{"compound": "amorphous silicon aluminum tantalum oxynitride (Al/(Si+Al+Ta) = 0.29, Ta/(Si+Al+Ta) = 0.16, N/(N+O) = 0.06)", "method": "an ML model of a learned potential", "density [g/cm³]": 3.3}